A fitted model's guesses for known or invented materials

At the ML-r²SCAN level, the (3 3 -1) Ba2Cd2Sb3 surface (C2/m) (from the bulk band edges) shows a VBM depth below vacuum of 3.45 eV.
At the ML-r²SCAN level, Y6IrO12 (R-3) shows a rigidity modulus of 71 GPa.
According to ML-r²SCAN, Cu5Si2Se7 (C2) has a ΔH_f of -0.35 eV/atom.
According to ML-r²SCAN, the (0001) Mo2Au2CO2 surface (R-3m) has a surface energy γ of 0.13 J/m^2.
At the ML-r2SCAN+rVV10 level, the I4_1md NbP(001)/I4_1md TaP(101) interface (remark: this method failed a lab check) shows a separation work of 4.37 J/m^2.
At the ML-r²SCAN level, YCrFeSi2 (I-4m2) shows a plasma frequency of 2.55 eV.
According to ML-r²SCAN, ZrNiSi (Pnma) has an intrinsic resistivity at 300 K of 52 μΩ·cm.
At the ML-r²SCAN level, CaAu4As2 (R-3m) shows a compression modulus of 82 GPa.
According to ML-r2SCAN+rVV10, TlCoGeS4 (Pnma) has a CBM effective mass of 1.19 m0.
According to ML-PBEsol, the (0 1 0) LiBa4Mo2N7 surface (P2/c) has a VBM depth below vacuum of 2.41 eV.
According to an ML model of a learned potential, melt-quenched amorphous Al0.44Mg0.34Ta0.22O1.07N0.32 has a mass density (ρ) of 4.58 g/cm³.
According to ML-HSE06, melt-quenched amorphous Ge35S30Te24As11 (remark: a learned potential made the glass) has a predicted electronic gap not counting tail states of 1.69 eV.